According to ML-r²SCAN+rVV10, the Y2Ta3PS4 (111) surface (P4/nmm) has a work function of 3.68 eV.

According to ML-PBEsol, the (20-1) surface of Sr6RhAu (C2/m) has a work function of 2.67 eV.

At the ML-r²SCAN level, glassy Si0.73Al0.16B0.11O0.99N0.58 (remark: a learned potential made the glass) shows a static k value of 5.87.

According to ML-r²SCAN with HSE06's shift, glassy La0.87Al0.13O1.35N0.1 (remark: a learned potential made the glass; this method failed a lab check) has a predicted E_Tauc of 3.68 eV.

According to ML-HSE06, on the structure from r²SCAN+U, Mn5O9 (C2/m) has a high-frequency dielectric constant of 6.44.

According to ML-r²SCAN+rVV10 with HSE06 band edges, P6222 NbSi2(0001) on Pnnm OsAs2(010) (remark: this method failed a lab check) has an electron injection barrier of 0.19 eV.

At the ML-r²SCAN level, Tm on ZnO(0001) shows an interfacial energy of -7.10 J/m^2.

According to ML-r²SCAN with HSE06 band edges, the Mg_{La} defect in LaHfSbO5 (P4/mmm) (remark: further charges may be stable) has a transition level ε(0/-1) measured from the VBM of 0.52 eV.

According to ML-r²SCAN+rVV10 with HSE06 band edges, the Na2O(111)–Cu3Au(111) interface has an electron injection barrier of 2.55 eV.

At the ML-HSE06+SOC level, the GaAs0.4375P0.5625/In0.125Ga0.875As0.6875Sb0.3125 interface on a (001) In0.0625Al0.9375P substrate (remark: this method failed a lab check) shows a ΔE_c (In0.125Ga0.875As0.6875Sb0.3125 relative to GaAs0.4375P0.5625) of -0.37 eV.

At the ML-r²SCAN+rVV10 level, CsYCdCl6 (P312) shows an effective mass of electrons of 0.81 m_e.

According to ML-r²SCAN, La3Ag3Al (C2/m) has a shear modulus of elasticity of 13.4 GPa.

According to ML-PBEsol, the Re2N (0001) surface (P63/mmc) has a surface energy γ of 1.44 J/m^2.

At the ML-r²SCAN+rVV10 level, amorphous Co58Ta26Al16 oxide (remark: a learned potential made the glass) shows a formation energy of -2.45 eV atom⁻¹.

At the ML-HSE06 level, amorphous Ti51Si31La18 oxide (remark: a learned potential made the glass) shows a predicted bandgap with tail states of 4.43 eV.

According to ML-r²SCAN+rVV10, glassy Al0.64Nb0.18La0.18O0.67N0.67 (remark: a learned potential made the glass) has a formation energy of -2.30 eV atom⁻¹.